(100)-oriented Al4 As2 O9 surface (space group Pbam) by ML-DFT (r2SCAN) -> surface energy γ 0.91 J/m^2
Cl5 K3 Sr1 (space group P4_1) by ML-hybrid DFT (HSE06) -> predicted band gap 6.54 eV
(110)-oriented Hg1 Na2 Se2 surface (space group I4/mmm) by ML-r2SCAN+rVV10 -> ionization energy 5.14 eV
(01-11)-oriented Ga2 Mg2 Se5 surface (space group P-3m1), from the bulk band edges by ML-r2SCAN+rVV10 -> ionization energy 5.39 eV